Estimates for ideal, clean interfaces

ML-r2SCAN+rVV10 run on Fddd RuAl2(001) on Ibam SiS2(010) finished: separation work = 0.47 J/m²
ML-r2SCAN+rVV10 run on NbSe3 (001) (P21/m) on Mo5Si3 (110) (I4/mcm) finished: separation work = 2.31 J/m²
ML-r2SCAN+rVV10 run on CuAl2 (110) (I4/mcm) on MgCl2 (0001) (P-3m1) (remark: this method failed a lab check: work of separation) finished: separation work = 0.26 J/m²
ML-r2SCAN+rVV10 run on I4/mmm CsAuCl3(001) on I-42d SiO2(100) finished: separation work = 0.69 J/m²
ML-r2SCAN+rVV10 run on Hf (0001) (P63/mmc) on IrO2 (110) (P42/mnm) finished: separation work = 5.69 J/m²
ML-r2SCAN+rVV10 run on LaGa2 (10-11) (P6/mmm) on Fe3Si (100) (Fm-3m) finished: separation work = 2.85 J/m²
ML-r2SCAN+rVV10 run on Co2FeAl (100) (Fm-3m) on Ni3Sn4 (100) (C2/m) finished: separation work = 3.59 J/m²
ML-r2SCAN+rVV10 run on I4/mmm In(001) on R-3m PtCoO2(0001) finished: separation work = 4.2 J/m²
ML-r2SCAN+rVV10 run on Fm-3m Ag(110) on Pnma Pt3Ge2(100) finished: separation work = 2.28 J/m²
ML-r2SCAN+rVV10 run on P212121 BaSiO3(001) on R-3m NaRhO2(10-14) finished: separation work = 0.7 J/m²
ML-r2SCAN+rVV10 run on Al (110) (Fm-3m) on ScSi (010) (Cmcm) finished: separation work = 2.16 J/m²
ML-r2SCAN+rVV10 run on AlSb (100) (F-43m) on Ba3In2O6 (001) (I4/mmm) finished: separation work = 1.58 J/m²
ML-r2SCAN+rVV10 run on TiAl (101)/MoSi2 (101) (molybdenum disilicide type) interface (remark: this method has passed no lab check, and failed one on pairs that react) finished: ideal work of separation (W_sep) = 3.46 J/m²
ML-r2SCAN+rVV10 run on InS (010) (Pnnm) on RbErO2 (10-14) (R-3m) finished: separation work = 0.67 J/m²
ML-r2SCAN+rVV10 run on CuI (100) (F-43m) on RbLaO2 (10-14) (R-3m) finished: separation work = 0.55 J/m²
ML-r2SCAN+rVV10 run on I4/mcm Ta2B(211) on Cmc21 WP2(010) finished: separation work = 3.06 J/m²
ML-r2SCAN+rVV10 run on Nb2GaC (0001) (P63/mmc) on Zr3Si (110) (P42/n) finished: separation work = 4.22 J/m²
ML-r2SCAN+rVV10 run on W (110) (Pm-3n) on NbGe2 (10-10) (P6222) finished: separation work = 5.18 J/m²
ML-r2SCAN+rVV10 run on P63/mmc Ti3AlC2(0001) on P63/mmc Ho(0001) finished: separation work = 3.16 J/m²
ML-r2SCAN+rVV10 run on ZrGe (001) (Pnma) on AlNbO4 (20-1) (C2/m) (remark: this method failed a lab check: work of separation) finished: separation work = 1.75 J/m²
ML-r2SCAN+rVV10 run on LaOF (101) (P4/nmm) on Ba2PCl (01-12) (R-3m) finished: separation work = 0.32 J/m²
ML-r2SCAN+rVV10 run on Nb3Sn (110) (Pm-3n) on PrH2 (110) (Fm-3m) finished: separation work = 2.45 J/m²
ML-r2SCAN+rVV10 run on Nb (111) (Im-3m) on Ir2P (111) (Fm-3m) finished: separation work = 6.06 J/m²
ML-r2SCAN+rVV10 run on FeNi (100) (P4/mmm) on Lu2O3 (110) (Ia-3) (remark: this method failed a lab check: work of separation) finished: separation work = 1.99 J/m²
ML-r2SCAN+rVV10 run on SiTe2 (0001) (P-3m1) on MgF2 (110) (P42/mnm) (remark: this method failed a lab check: work of separation) finished: separation work = 0.21 J/m²
ML-r2SCAN+rVV10 run on Cmcm V2B3(010) on Pnma HfSi(001) finished: separation work = 3.65 J/m²
ML-r2SCAN+rVV10 run on Pnma AlO2H(100) on P-3m1 MgCl2(0001) finished: separation work = 0.2 J/m²
ML-r2SCAN+rVV10 run on Sc2C (0001) (P-3m1) on AlF3 (0001) (R-3c) (remark: this method failed a lab check: work of separation) finished: separation work = 1.86 J/m²
ML-r2SCAN+rVV10 run on Pm-3m MgPd(100) on P6/mmm TiB2(0001) finished: separation work = 4.5 J/m²
ML-r2SCAN+rVV10 run on NiSi (001) (Pnma) on CaGeN2 (110) (I-42d) (remark: this method failed a lab check: work of separation) finished: separation work = 2.44 J/m²
ML-r2SCAN+rVV10 run on Pm-3n Mo3Ga(100) on Fm-3m Ir(100) finished: separation work = 5.38 J/m²
ML-r2SCAN+rVV10 run on ZrO2 (001) (P42/nmc) on BiOF (001) (P4/nmm) finished: separation work = 1.33 J/m²